Nd2 Ni1 Sb4 (P4̄m2, no. 115) by ML-r2SCAN+rVV10 => atomization energy per atom with SOC 4.4 eV/atom
In1 Na3 Te2 (Pn3̄m, no. 224) by ML-r2SCAN+rVV10 => atomization energy per atom with SOC 2.6 eV/atom
ScHfAu6 (Pmm2) by ML-r2SCAN => atomization energy per atom with SOC 4.5 eV/atom
Ga2 In1 Zr1 (P4/mmm, no. 123) by ML-r2SCAN => atomization energy per atom with SOC 3.7 eV/atom
Sr16CuAg3Bi32 (P-421m) by ML-r2SCAN+rVV10 => atomization energy per atom with SOC 2.7 eV/atom
NaZnSb (sodium zinc antimonide) (P4/ncc, no. 130) by ML-r2SCAN => atomization energy per atom with SOC 2.1 eV/atom
B3 C3 Sc1 Ta2 (P6/mmm, no. 191) by ML-r2SCAN => atomization energy per atom with SOC 7.4 eV/atom
SnICl (Pmmn) by ML-r2SCAN => atomization energy per atom with SOC 2.5 eV/atom
Cu1 Pd3 Sb4 Sr2 (P4̄m2, no. 115) by ML-r2SCAN => atomization energy per atom with SOC 3.7 eV/atom
Rh7 Si6 Zr4 (Im3̄m, no. 229) by ML-r2SCAN => atomization energy per atom with SOC 6.2 eV/atom
Ca2 Cu3 (Immm, no. 71) by ML-r2SCAN => atomization energy per atom with SOC 3.3 eV/atom
Ra5Sb2O2 (P4/mmm) by ML-r2SCAN => atomization energy per atom with SOC 3.8 eV/atom